ML-r2SCAN with HSE06's shift gives a-In0.53Sn0.2W0.14Ga0.13O1.81 (remark: a learned potential made the glass; this method failed a lab check) a predicted optical band gap E_g from the Tauc plot of 3.11 eV.